Surrogate-model predictions

Crystal & Space group & Case & Method & Remark & Result \\
\hline
monoclinic ZrO2 & P21/c & Ba on Zr's site next to C on O's site & surrogate hybrid DFT (HSE06) & shallow levels aren't counted & charge-state transition level (-2/-1) referenced to the VBM 3.43 eV \\
2H-WS2 & P63/mmc & Be on W's site next to interstitial Mn & ML-hybrid DFT (HSE06) & shallow levels aren't counted & charge-state transition level (-2/-1) referenced to the VBM 1.5 eV \\
tetragonal SrTiO3 & I4/mcm & Be on Ti's site next to a vacancy of O & surrogate hybrid DFT (HSE06) & shallow levels aren't counted & charge-state transition level (0/+2) referenced to the VBM 0.91 eV \\
zinc-blende SiC & - & H–Co complex (H_i–Co_i) & estimated hybrid DFT (HSE06) & shallow levels aren't counted & charge-state transition level (0/+1) referenced to the VBM 1.24 eV \\
α-Al2O3 & R-3c & Na–Cl complex (Na_Al–Cl_O) & surrogate hybrid DFT (HSE06) & shallow levels aren't counted & charge-state transition level (+1/+2) referenced to the VBM 0.34 eV \\
hafnon (HfSiO4) & - & Na–N complex (Na_Hf–N_O) & ML-hybrid DFT (HSE06) & shallow levels aren't counted & charge-state transition level (+2/+4) referenced to the VBM 1.05 eV \\
molybdenite (MoS2) & P6_3/mmc & Cl–Na complex (Cl_i–Na_Mo) & ML-hybrid DFT (HSE06) & shallow levels aren't counted & charge-state transition level (-2/-1) referenced to the VBM 0.8 eV \\
alpha-quartz SiO2 & P3221 & Li on Si's site next to N on O's site & ML-predicted hybrid DFT (HSE06) & shallow levels aren't counted & charge-state transition level (-1/0) referenced to the VBM 3.14 eV \\
C & Fd-3m & Au on C's site next to Be on C's site & ML-estimated hybrid DFT (HSE06) & shallow levels aren't counted & charge-state transition level (-1/0) referenced to the VBM 2.4 eV \\
InGaZnO4 & P2/m & S on O's site next to Y on Zn's site, an ordered alloy & estimated hybrid DFT (HSE06) & shallow levels aren't counted & charge-state transition level (+1/+3) referenced to the VBM 0.82 eV \\
cubic GaSb & - & Li–Se complex (Li_i–Se_Sb) & ML-predicted hybrid DFT (HSE06) & shallow levels aren't counted & charge-state transition level (0/+2) referenced to the VBM 0.55 eV \\
zinc-blende GaAs & F-43m & N on As's site next to Na on Ga's site & estimated hybrid DFT (HSE06) & shallow levels aren't counted & charge-state transition level (-2/-1) referenced to the VBM 0.33 eV \\
A-type La2O3 & - & vacancy–As complex (V_O–As_O) & ML-estimated hybrid DFT (HSE06) & shallow levels aren't counted & charge-state transition level (0/+1) referenced to the VBM 4.14 eV \\
diamond cubic Si & Fd-3m & Li–H complex (Li_i–H_i) & ML-hybrid DFT (HSE06) & shallow levels aren't counted & charge-state transition level (0/+2) referenced to the VBM 0.09 eV \\
HfO2 & Pca2_1 & Sn–Ba complex (Sn_Hf–Ba_Hf) & estimated hybrid DFT (HSE06) & shallow levels aren't counted & charge-state transition level (-2/0) referenced to the VBM 1.61 eV \\
beta-Si3N4 & P6_3/m & vanadium interstitial paired with a Ti-for-Si substitution & ML-predicted hybrid DFT (HSE06) & shallow levels aren't counted & charge-state transition level (0/+1) referenced to the VBM 2.93 eV \\